Machine-learning estimates, not calculations

alpha-quartz SiO2 (No. 154), substitutional Li on the Si site adjacent to substitutional Sc on the Si site by ML-DFT-HSE06 (remark: shallow levels aren't counted) -> (-2/-3) triple acceptor level below the conduction band 2.76 eV